Output of a DFT surrogate for known or invented materials (not calculations).

Compound  Symmetry  Functional  Conduction spin splitting [meV]
Rb5OClBr2  Immm  ML-r2SCAN with spin–orbit coupling  0.0